Estimated by a model fitted to DFT

With surrogate r2SCAN+rVV10, we obtain for a Sr2Ru3O10(10-1) (C2/m)/AgGaS2(101) (I-42d) stack (remark: this method failed a lab check: work of separation) a work of separation per unit area of 1.2 J/m2.

Calculations on Pm-3m FeCo(110) on Im-3m Nb(110) with surrogate r2SCAN+rVV10 yield a work of separation per unit area of 4.9 J/m2.

Calculations on a SrO(100) (Fm-3m)/TlCl(100) (Pm-3m) stack with surrogate r2SCAN+rVV10 yield a work of separation per unit area of 0.4 J/m2.

Calculations on a Nb2Se3(10-1) (P21/m)/PtCoO2(0001) (R-3m) stack with surrogate r2SCAN+rVV10 yield a work of separation per unit area of 2.9 J/m2.